Estimates from a network trained on simulations for materials that may not exist:

With ML-r²SCAN+rVV10 with HSE06 band edges, we obtain for Fm-3m Pd(111) on F-43m YPtSb(110) (remark: this method failed a lab check) an electron injection barrier of 0.69 eV.
With ML-r²SCAN+rVV10 with HSE06 band edges, we obtain for Gd on In's site in In7AlP8 (F-43m) (remark: further charges may be stable; 4f levels left out) a (0/−1) CTL above the VBM of 2.13 eV.
With ML-r2SCAN, we obtain for a-SiO2/a-HfO2 (oxide layer: 75% Ge + 25% B) (remark: a learned potential made the glass; this method failed a lab check; the HfO2 is largely crystalline) a ΔVth of -0.106 V.
With ML-r²SCAN+rVV10, we obtain for non-crystalline Al–Hf–Si–O (29 at.% Al, 5.3 at.% Hf, 3.8 at.% Si and 61.8 at.% O) (remark: a learned potential made the glass) a tensile modulus of 148 GPa.
Calculations on the carbon self-interstitial in C9H13NO5 (P-1) with ML-HSE06 (remark: further charges may be stable) yield a (+1/0) CTL above the VBM of 1.76 eV.
Calculations on CoB(001)/rhombohedral Al2O3(01-12) with ML-r²SCAN+rVV10 with HSE06 band edges (remark: this method failed a lab check) yield an electron injection barrier of 4.01 eV.
With ML-r2SCAN, we obtain for Be2Ge5N8 (C2/m) (at 300 K) a lattice thermal conductivity κl in the absence of isotopic disorder of 57 W m⁻¹ K⁻¹.
Calculations on a-SiO2/a-HfO2 (oxide layer: 75% Pr + 25% B) with ML-r2SCAN (remark: a learned potential made the glass; this method failed a lab check; the HfO2 is largely crystalline) yield a ΔVth of -0.509 V.
Calculations on the (11-23) surface of CaIn4Sb6Te2S2 (R3m) with ML-r²SCAN+rVV10 yield an IP of 4.81 eV.
With ML-HSE06, we obtain for Na2Mn3P8 (P-1) an estimated bandgap of 0.15 eV.
With an ML model of a dielectric-dependent hybrid with spin–orbit coupling, we obtain for the β-(In0.125Ga0.875)2O3/β-AlIn0.25Ga0.75O3 heterojunction, coherently strained to (−201)-oriented β-Al0.75Ga1.25O3 (remark: this method failed a lab check) a ΔEc (β-AlIn0.25Ga0.75O3 relative to β-In0.25Ga1.75O3) of 0.69 eV.
Calculations on KF(100) on a Ca2AsI(10-14) substrate with ML-r²SCAN+rVV10 (remark: this method failed a lab check) yield a work of separation W_sep of 0.44 J m-2.